| Formula | Space group | Theory | Constringence |
|---|---|---|---|
| C11H16N2O4Te | P21 | ML-r²SCAN+rVV10 shifted to the HSE06 gap | 21 |